Within ML-r²SCAN+U, Si2PtO6 (space group P-1, no. 2) is found to have a universal anisotropy factor A_U of 4.2.
Ti6RhAs2 (space group P-62m) was studied in ML-DFT (r2SCAN), where its C33 equals 208 GPa.
Within ML-r²SCAN+U+rVV10, V3Cu2O9 (space group P4bm) (at 300 K) is found to have a lattice thermal diffusivity (D_lat) of 0.91 mm²/s.
TiMgAg4 (space group C2/m) was studied in ML-DFT (r2SCAN), where its product of electrical resistivity ρ and carrier mean free path λ equals 17.1 ×10⁻¹⁶ Ω m².
Pd8Al4Sc7Y (space group Immm, no. 71) was studied in ML-DFT (r2SCAN), where its universal anisotropy factor A_U equals 0.56.
Within ML-r²SCAN+rVV10, Th4Ge3N2 (space group C2/m, no. 12) is found to have a lowest-energy plasmon of 14.5 eV.
Within ML-DFT (r2SCAN), AgCe3S8 (space group C2221) is found to have a C12 of 42 GPa.
Within ML-r²SCAN+SOC, NbMg5N5 (space group Pbcm, no. 57) is found to have a valence-band spin-splitting constant of 0.0000 eV Å.
Within ML-r²SCAN+rVV10, Tl (10-10) on a TiP2S6 (100) substrate is found to have an interfacial dipole of -1.53 eV.
Within ML-DFT (r2SCAN), Cu2SiZn (space group Pmm2, no. 25) is found to have a reflectivity for light of wavelength 450 nm of 63.2 %.
LuCo2GeP (space group I4mm) was studied in ML-DFT (r2SCAN), where its d ln μ/d ln V of the magnetic moment μ equals 1.81.
CoMn3Sr2Sb3O18 (space group P312, no. 149) was studied in ML-r²SCAN+U, where its density of states effective mass for electrons equals 12.1 m_0.
GaPtSr3 (space group Cmmm, no. 65) was studied in ML-DFT (r2SCAN), where its reflectivity for light of wavelength 650 nm equals 54.8 %.
Within ML-r²SCAN+rVV10, Au5H8P4TeS (space group P21/c, no. 14) is found to have a density of states effective mass for electrons of 0.73 m_0.
Within ML-DFT (r2SCAN), Al2RhMg2 (space group C2/m, no. 12) is found to have a spectral extent of optical hyperbolicity of 0.000 eV.
Sn2ZnY6S14 (space group P-42m, no. 111) was studied in ML-r²SCAN+SOC, where its r²SCAN energy gap with spin-orbit interaction equals 2.10 eV.